{"formula": "Pd8H2I3NO4Pb", "sg": "P3_1", "xc": "ML-r2SCAN+rVV10 shifted to the HSE06 gap", "real refractive index (589 nm)": 3.48}